Machine-learning estimates for possibly hypothetical materials (not first-principles results):

ML-GGA-PBEsol predicts that a (10-14) slab of TiVAs2 (R-3m, no. 166) has a γ_surf of 0.98 J m⁻². ML-r²SCAN gives a (11-26) slab of CaLa4Y2 (R-3m, no. 166) a γ_surf of 0.78 J m⁻².